Machine-learning estimates, not calculations

Ca(111) (Fm-3m) with an YB<sub>4</sub>(110) (P4/mbm) overlayer was studied in surrogate r2SCAN+rVV10, where its work per unit area to separate the interface into two free surfaces equals 3.31 J/m².